* La3Ir/HfO2 interface, interfacial oxygen 2 nm⁻²: ML-r²SCAN (remark: a learned potential made the glass; this method failed a lab check) effective work function 3.30 eV
* LuTi/HfO2 interface: ML-r²SCAN (remark: a learned potential made the glass; this method failed a lab check) effective work function 3.33 eV
* Hf3Lu/Al2O3 interface: ML-r²SCAN (remark: a learned potential made the glass; this method failed a lab check) effective work function 3.53 eV
* Al3Mo/ZrO2 interface: ML-r²SCAN (remark: a learned potential made the glass; this method failed a lab check) effective work function 3.68 eV
* largely disordered CrZn/ZrO2 interface, interfacial oxygen 4.5 nm⁻²: ML-r²SCAN (remark: a learned potential made the glass; this method failed a lab check) effective work function 4.33 eV
* Ti3Pb/HfSiO4 interface: ML-r²SCAN (remark: a learned potential made the glass; this method failed a lab check) effective work function 4.09 eV
* crystalline Zr3HfN4/Al2O3 interface, interfacial oxygen 7 nm⁻²: ML-r²SCAN (remark: a learned potential made the glass; this method failed a lab check) effective work function 4.79 eV
* crystalline Au3Hf/Al2O3 interface: ML-r²SCAN (remark: a learned potential made the glass; this method failed a lab check) effective work function 4.37 eV
* crystalline Ti3CN4/Al2O3 interface, interfacial oxygen 4.5 nm⁻²: ML-r²SCAN (remark: a learned potential made the glass; this method failed a lab check) effective work function 5.08 eV
* crystalline CoWN2/ZrO2 interface, interfacial oxygen 4.5 nm⁻²: ML-r²SCAN (remark: a learned potential made the glass; this method failed a lab check) effective work function 4.84 eV
* crystalline WMoN2 on amorphous HfO2 with 4.5 O/nm² between them: ML-r²SCAN (remark: a learned potential made the glass; this method failed a lab check) effective work function 4.89 eV
* crystalline Nb3Ta/Al2O3 interface, interfacial oxygen 2 nm⁻²: ML-r²SCAN (remark: a learned potential made the glass; this method failed a lab check) effective work function 3.96 eV
* Zr3Cr on amorphous HfO2: ML-r²SCAN (remark: a learned potential made the glass; this method failed a lab check) effective work function 3.51 eV
* IrNi on amorphous SiO2: ML-r²SCAN (remark: a learned potential made the glass; this method failed a lab check) effective work function 4.57 eV
* Lu3Pd/ZrO2 interface: ML-r²SCAN (remark: a learned potential made the glass; this method failed a lab check) effective work function 3.56 eV
* crystalline Hf3TaC4/HfO2 interface: ML-r²SCAN (remark: a learned potential made the glass; this method failed a lab check) effective work function 4.08 eV
* crystalline TaRe on amorphous HfO2 with 4.5 O/nm² between them: ML-r²SCAN (remark: a learned potential made the glass; this method failed a lab check) effective work function 4.10 eV
* crystalline Nb3PtN4/SiO2 interface: ML-r²SCAN (remark: a learned potential made the glass; this method failed a lab check) effective work function 4.43 eV
* ReHf/Al2O3 interface: ML-r²SCAN (remark: a learned potential made the glass; this method failed a lab check) effective work function 3.68 eV
* PbNi/ZrO2 interface: ML-r²SCAN (remark: a learned potential made the glass; this method failed a lab check) effective work function 4.21 eV
* NbZr/ZrO2 interface: ML-r²SCAN (remark: a learned potential made the glass; this method failed a lab check) effective work function 3.78 eV
* Pb3Bi on amorphous HfSiO4: ML-r²SCAN (remark: a learned potential made the glass; this method failed a lab check) effective work function 4.25 eV
* Sc3Ca/HfO2 interface: ML-r²SCAN (remark: a learned potential made the glass; this method failed a lab check) effective work function 3.25 eV
* Ca3V on amorphous ZrO2: ML-r²SCAN (remark: a learned potential made the glass; this method failed a lab check) effective work function 3.55 eV
* ReZr/ZrO2 interface: ML-r²SCAN (remark: a learned potential made the glass; this method failed a lab check) effective work function 3.71 eV
* crystalline Rh3TiC4/ZrO2 interface, interfacial oxygen 7 nm⁻²: ML-r²SCAN (remark: a learned potential made the glass; this method failed a lab check) effective work function 4.47 eV
* crystalline IrNb on amorphous Al2O3 with 2 O/nm² between them: ML-r²SCAN (remark: a learned potential made the glass; this method failed a lab check) effective work function 4.50 eV
* largely disordered AuCr/HfO2 interface, interfacial oxygen 4.5 nm⁻²: ML-r²SCAN (remark: a learned potential made the glass; this method failed a lab check) effective work function 4.92 eV
* largely disordered Zr3Ru/HfO2 interface, interfacial oxygen 4.5 nm⁻²: ML-r²SCAN (remark: a learned potential made the glass; this method failed a lab check) effective work function 3.59 eV
* Cd3Si/HfO2 interface: ML-r²SCAN (remark: a learned potential made the glass; this method failed a lab check) effective work function 3.86 eV
* crystalline NbZr/Al2O3 interface: ML-r²SCAN (remark: a learned potential made the glass; this method failed a lab check) effective work function 3.70 eV
* largely disordered Be3Pt on amorphous HfO2 with 7 O/nm² between them: ML-r²SCAN (remark: a learned potential made the glass; this method failed a lab check) effective work function 3.91 eV